Properties predicted by machine learning for real and hypothetical materials (not simulated directly).

compound & symmetry & functional & fraction of incident sunlight absorbed by an opaque specimen [%] \\
\hline
TiW$_{2}$Mo$_{3}$B$_{4}$ & Amm2 & ML-r2SCAN & 39.4 \\
NiPd2Pt & P4/mmm & ML-r2SCAN & 23.9 \\
ScAuSb$_{2}$ & P4/nmm & ML-r2SCAN & 36.8 \\
Ni3GeSi5 & Cmce & ML-r2SCAN & 43.5 \\
LaIn$_{2}$Cd$_{2}$ & Cm & ML-r2SCAN & 38.4 \\
SrScAl$_{3}$Cu$_{4}$Ni & R-3m & ML-r2SCAN & 36.9 \\
RhAg$_{2}$Zn$_{5}$ & I4/mmm & ML-r2SCAN & 31.2 \\
DyRh₄Pd₄ intermetallic & P2₁/c & ML-r2SCAN & 29.2 \\
La$_{8}$As$_{3}$Se$_{5}$ & R-3m & ML-r2SCAN & 55.2 \\
FeBe4B & R3m & ML-r2SCAN & 49.7 \\
BaMo$_{2}$(NO$_{4}$)$_{3}$ & R-3c & ML-r2SCAN+U & 84.7 \\
Pd3B2 & P21/c & ML-r2SCAN & 46.6 \\